These calculated values have been blurred a little, so none is exact.

Note on interstitial molybdenum diffusion in corundum Al2O3 (3+ charge state, unpaired electrons: 3) (remark: 1 of the search's elastic bands or relaxations gave no result, which could hide a lower path): migration barrier (along [0 0 1]) with approximate DFT-r2SCAN is about 3.61 eV.
Turning to interstitial germanium diffusion in magnesium oxide (MgO) (2+ charge state), the approximate DFT-r2SCAN migration barrier (in all three dimensions) amounts to about 1.08 eV.
In this work, the migration barrier (in all three dimensions) for interstitial tantalum diffusion in gallium phosphide (GaP) (neutral charge state, unpaired electrons: 1) (remark: The search reached its limit of time before it had tried every likely hop, so a lower path is likelier than usual; If the spin changes on the way, to 3 unpaired electrons, the barrier in r2SCAN could be as low as 1.66 eV; If the spin changes on the way, to 3 unpaired electrons, the barrier in HSE06 could be as low as 1.70 eV) at the approximate DFT-r2SCAN level is about 2.14 eV.
As for interstitial titanium diffusion in rhombohedral YOF (4+ charge state) (remark: r2SCAN's barrier changed by +0.55 eV from the smaller supercell to the larger, so it may not be converged in the cell's size; In r2SCAN a form with the displaced host atom further from the guest, or the host further rearranged, lies up to 0.8 eV below the lowest compact form; In r2SCAN the search met a form with two or more host atoms on other elements' sites, 3.5 eV under the path's top; The r2SCAN search in 96 sites also met a path whose top is at only about 2.0 eV), the migration barrier (within the (0 0 1) plane) with approximate DFT-r2SCAN comes out at 2.54 eV.
